ML estimates for materials that may not exist (not simulated directly):

## Mo15CoB16 in C2
ML-r2SCAN results
formation energy: -0.46 eV/atom